Compound, Method, Unrelaxed work of separation [J/m²]
MoS2 monolayer/Cd(0001) interface, ML-r2SCAN+rVV10, 0.49